# Learned estimates of DFT results for real and hypothetical materials (not calculations)

With ML-HSE06 + SOC, we obtain for the interface of Mg0.6875Zn0.3125S with Zn0.875Hg0.125S, pseudomorphic on ZnS(001) (remark: this method failed a lab check) a CBO (second layer relative to the first layer) of -0.51 eV.
With ML-HSE06 + SOC, we obtain for the interface of Ga0.3125In0.6875P with Ge, pseudomorphic on Al0.6875Ga0.3125As(001) (remark: this method failed a lab check) a CBO (second layer relative to the first layer) of -0.03 eV.
With ML-HSE06 + SOC, we obtain for the interface of Al0.25In0.75As with Al0.625Ga0.375As0.1875Sb0.8125, pseudomorphic on InP(001) (remark: this method failed a lab check) a CBO (second layer relative to the first layer) of 0.80 eV.
Calculations on the interface of MgS with Al0.0625In0.9375As, pseudomorphic on GaAs(001) with ML-HSE06 + SOC (remark: this method failed a lab check) yield a CBO (second layer relative to the first layer) of -1.07 eV.
With ML-HSE06 + SOC, we obtain for the interface of Si0.8125Ge0.0625Sn0.125 with Ge0.75Si0.25, pseudomorphic on Si0.03Ge0.97(001) (remark: this method failed a lab check) a CBO (second layer relative to the first layer) of 0.36 eV.
With ML-HSE06 + SOC, we obtain for the interface of Al0.3125In0.6875P with Ga0.125In0.875As, pseudomorphic on GaAs(001) (remark: this method failed a lab check) a CBO (second layer relative to the first layer) of -0.86 eV.
Calculations on the interface of Ge with GaP0.8125As0.1875, pseudomorphic on AlP(001) with ML-HSE06 + SOC (remark: this method failed a lab check) yield a CBO (second layer relative to the first layer) of 0.20 eV.
Calculations on the interface of Ga0.75In0.25As with Zn0.75Mg0.25Se0.1875Te0.8125, pseudomorphic on In0.375Al0.625As(001) with ML-HSE06 + SOC (remark: this method failed a lab check) yield a CBO (second layer relative to the first layer) of 1.08 eV.
Calculations on AlAs0.5Sb0.5/Zn0.125Mg0.875S on MgSe(001) with ML-HSE06 + SOC (remark: this method failed a lab check) yield a CBO (second layer relative to the first layer) of -0.06 eV.
Calculations on the interface of InP0.9375As0.0625 with Ga0.9375In0.0625Sb, pseudomorphic on InP(001) with ML-HSE06 + SOC (remark: this method failed a lab check) yield a CBO (second layer relative to the first layer) of 0.51 eV.
With ML-HSE06 + SOC, we obtain for the interface of Al0.8125In0.1875As0.875Sb0.125 with AlSb0.375As0.625, pseudomorphic on Ge(110) (remark: this method failed a lab check) a CBO (second layer relative to the first layer) of -0.07 eV.
With ML-HSE06 + SOC, we obtain for the interface of Sn0.03125Si0.96875 with Ge0.25Si0.75, pseudomorphic on Si0.5Ge0.5(001) (remark: this method failed a lab check) a CBO (second layer relative to the first layer) of 0.14 eV.
With ML-HSE06 + SOC, we obtain for the interface of InP with Zn0.8125Hg0.1875Te, pseudomorphic on InAs0.375P0.625(001) (remark: this method failed a lab check) a CBO (second layer relative to the first layer) of 0.78 eV.
With ML-HSE06 + SOC, we obtain for the interface of In0.625Al0.375As0.6875Sb0.3125 with InAs, pseudomorphic on In0.3125Ga0.6875Sb(001) (remark: this method failed a lab check) a CBO (second layer relative to the first layer) of -0.54 eV.
With ML-HSE06 + SOC, we obtain for the interface of Ga0.875Al0.125As with Sn, pseudomorphic on AlAs0.0625P0.9375(001) (remark: this method failed a lab check) a CBO (second layer relative to the first layer) of -0.47 eV.
With ML-HSE06 + SOC, we obtain for Hg0.3125Mg0.6875Te/Cd0.5625Mg0.4375Te on CdTe(001) (remark: this method failed a lab check) a CBO (second layer relative to the first layer) of 0.31 eV.